Estimated by a model fitted to DFT

| Compound | Symmetry | Case | Method | Result |
|---|---|---|---|---|
| α-Al₂O₃ | R3̄c, no. 167 | defect pair of Li on the Al site and Ta on the Al site | ML-estimated HSE06 | association energy (Li_Al′′ + Ta_Al•• ⇌ (Li_Al-Ta_Al)×, positive = bound) 2.19 eV |
| hafnon (HfSiO₄) | - | defect pair of Mg on the Hf site and Zn on the Si site | estimated HSE06 | association energy (Mg_Hf× + Zn_Si• ⇌ (Mg_Hf-Zn_Si)•, positive = bound) 0.88 eV |
| wurtzite AlN | P63mc | As on N's site next to Nb on Al's site | ML-predicted HSE06 | association energy (As_N× + Nb_Al• ⇌ (As_N-Nb_Al)•, positive = bound) 0.65 eV |
| wurtzite GaN | P63mc | Li on Ga's site next to Y on Ga's site | surrogate HSE06 | association energy (Li_Ga′′ + Y_Ga× ⇌ (Li_Ga-Y_Ga)′′, positive = bound) 0.16 eV |
| zinc blende CdTe | - | defect pair of Y on the Cd site and the Cd self-interstitial | ML-predicted HSE06 | association energy (Y_Cd• + Cdᵢ× ⇌ (Y_Cd-Cdᵢ)•, positive = bound) 0.28 eV |
| A-La₂O₃ | - | defect pair of Mg on the La site and P on the La site | surrogate HSE06 | association energy (Mg_La′ + P_La× ⇌ (Mg_La-P_La)′, positive = bound) 0.36 eV |
| B1 MgO | - | defect pair of S on the O site and Ti on the Mg site | surrogate HSE06 | association energy (S_O× + Ti_Mg• ⇌ (S_O-Ti_Mg)•, positive = bound) 0.36 eV |
| β-Si₃N₄ | P6₃/m, no. 176 | defect pair of La on the Si site and O on the N site | estimated HSE06 | association energy (La_Si× + O_N• ⇌ (La_Si-O_N)•, positive = bound) 1.37 eV |
| beta-Ga₂O₃ | C2/m, no. 12 | defect pair of In on the Ga site and Te on the O site | ML-estimated HSE06 | association energy (neutral defects, positive = bound) -0.04 eV |
| 2H-WS₂ | - | defect pair of Mo on the W site and P on the S site | estimated HSE06 | association energy (neutral defects, positive = bound) -0.01 eV |
| 4H-SiC | - | defect pair of an interstitial F atom and an interstitial N atom | surrogate HSE06 | association energy (neutral defects, positive = bound) 2.77 eV |
| bixbyite In2O3 | Ia-3 | As on In's site next to P on O's site | ML-estimated HSE06 | association energy (As_In•• + P_O••••• ⇌ (As_In-P_O)•••••••, positive = bound) -1.61 eV |
| tetragonal SnO | - | defect pair of La on the Sn site and Mg on the Sn site | estimated HSE06 | association energy (La_Sn• + Mg_Sn× ⇌ (La_Sn-Mg_Sn)•, positive = bound) 0.23 eV |
| cubic Sc2O3 | Ia-3 | Ga on Sc's site next to Hf on Sc's site | surrogate HSE06 | association energy (Ga_Sc′′ + Hf_Sc′ ⇌ (Ga_Sc-Hf_Sc)′′′, positive = bound) 0.02 eV |
| diamond-cubic Ge | - | defect pair of an Al substitutional and a Zn substitutional | estimated HSE06 | association energy (Al_Ge′ + Zn_Ge′′ ⇌ (Al_Ge-Zn_Ge)′′′, positive = bound) -0.93 eV |
| Si-I | - | defect pair of a Bi substitutional and an O substitutional | surrogate HSE06 | association energy (Bi_Si• + O_Si′ ⇌ (Bi_Si-O_Si)×, positive = bound) 1.81 eV |
| wurtzite ZnO | - | defect pair of Cl on the O site and the Zn self-interstitial | ML-HSE06 | association energy (Cl_O• + Znᵢ•• + 2 e⁻ ⇌ (Cl_O-Znᵢ)•, positive = bound) -0.62 eV |
| alpha-quartz SiO2 | P3221 | Be on Si's site next to S on O's site | ML-estimated HSE06 | association energy (Be_Si× + S_O× ⇌ (Be_Si-S_O)×, positive = bound) 4.26 eV |
| InGaZnO4 | P2/m | Re on Ga's site next to Ti on Zn's site, an ordered alloy | ML-HSE06 | association energy (neutral defects, positive = bound) 0.19 eV |
| monoclinic HfO2 | P21/c | interstitial Cu next to interstitial N | ML-predicted HSE06 | association energy (Cuᵢ• + Nᵢ′ ⇌ (Cuᵢ-Nᵢ)×, positive = bound) 0.86 eV |
| h-BN | P63/mmc | Ga on B's site next to N on B's site | surrogate HSE06 | association energy (Fermi level at the valence band maximum, positive = bound) 0.69 eV |
| rhombohedral LaAlO3 | R-3c | W on La's site next to interstitial K | ML-estimated HSE06 | association energy (neutral defects, positive = bound) 1.2 eV |
| cubic GaAs | - | defect pair of Re on the Ga site and a Ga vacancy | ML-HSE06 | association energy (Re_Ga× + V_Ga′′′ ⇌ (Re_Ga-V_Ga)′′′, positive = bound) 0.23 eV |
| bromellite (BeO) | - | defect pair of a Be vacancy and an interstitial Cu atom | ML-estimated HSE06 | association energy (V_Be′′ + Cuᵢ•• ⇌ (V_Be-Cuᵢ)×, positive = bound) 4.62 eV |
| 2H-MoS₂ | - | defect pair of F on the S site and In on the Mo site | estimated HSE06 | association energy (Fermi level at the valence band maximum, positive = bound) 1.2 eV |
| sphalerite (ZnS) | - | defect pair of O on the S site and a S vacancy | ML-predicted HSE06 | association energy (O_S× + V_S′′ ⇌ (O_S-V_S)′′, positive = bound) 0.34 eV |
| zinc blende InP | - | defect pair of C on the In site and a P vacancy | ML-predicted HSE06 | association energy (C_In• + V_P× ⇌ (C_In-V_P)•, positive = bound) 1.16 eV |
| ordered Hf₀.₅Zr₀.₅O₂ | Pc, no. 7 | defect pair of Na on the Hf site and Y on the Zr site, ordered alloy | ML-predicted HSE06 | association energy (Na_Hf′ + Y_Zr′ ⇌ (Na_Hf-Y_Zr)′′, positive = bound) 0.11 eV |
| diamond (C) | - | defect pair of a N substitutional and an interstitial Cl atom | ML-estimated HSE06 | association energy (N_C• + Clᵢ× ⇌ (N_C-Clᵢ)•, positive = bound) 2.02 eV |
| zinc blende GaSb | - | defect pair of Na on the Ga site and an interstitial Be atom | estimated HSE06 | association energy (Fermi level at the conduction band minimum, positive = bound) 0.72 eV |
| fluorite CaF₂ | - | defect pair of Al on the Ca site and Ga on the Ca site | ML-HSE06 | association energy (Al_Ca• + Ga_Ca′ ⇌ (Al_Ca-Ga_Ca)×, positive = bound) 1.06 eV |
| cubic Y₂O₃ | Ia3̄, no. 206 | defect pair of Zn on the Y site and an Y vacancy | ML-estimated HSE06 | association energy (neutral defects, positive = bound) 1.36 eV |